- Ni3Mo2O9 [Pnma]: ML-r²SCAN and HSE06 strongest infrared line 785 cm-1